- ZnCo2ON2 in Cmc21, temperature: 300: ML-r2SCAN direction-averaged phonon thermal conductivity of the isotopically pure crystal at 300 K from the Boltzmann transport equation with r2SCAN 19.1 W m⁻¹ K⁻¹
- CoBi2InO6 in No. 15, at 300 K: ML-r2SCAN lattice thermal conductivity κ_pure of isotopically pure material 2.13 W m⁻¹ K⁻¹
- ScCdAgTl2S4 in No. 12: ML-r2SCAN direction-averaged phonon thermal conductivity of the isotopically pure crystal at 300 K from the Boltzmann transport equation with r2SCAN 0.62 W m⁻¹ K⁻¹
- Ga2RaGe2TeS6 in No. 5, at 300 K: ML-r2SCAN lattice thermal conductivity κ_pure of isotopically pure material 0.99 W m⁻¹ K⁻¹
- ZnSiP2 in I-42d, temperature: 300: ML-r2SCAN direction-averaged phonon thermal conductivity of the isotopically pure crystal at 300 K from the Boltzmann transport equation with r2SCAN 30.6 W m⁻¹ K⁻¹
- bismuth trichloride (BiCl3) in No. 1, at 300 K: ML-r²SCAN+rVV10 lattice thermal conductivity κ_pure of isotopically pure material 0.55 W m⁻¹ K⁻¹
- HfMgF6 in No. 148, at 300 K: ML-r2SCAN lattice thermal conductivity κ_pure of isotopically pure material 3.20 W m⁻¹ K⁻¹
- V3ScO6 in No. 182, temperature: 300: ML-r2SCAN direction-averaged phonon thermal conductivity of the isotopically pure crystal at 300 K from the Boltzmann transport equation with r2SCAN 17.5 W m⁻¹ K⁻¹